Machine-learning estimates, not calculations

We ran estimated r2SCAN+rVV10 on R32 Ni3S2(01-12) on Fd-3m Si(110) (remark: this method failed a lab check: work of separation) and found that its work of separation W_sep is 3.1 J/m2.
When CdP₂(100) on top of SnTe(110) is calculated with estimated r2SCAN+rVV10, the work of separation W_sep is 0.5 J/m2.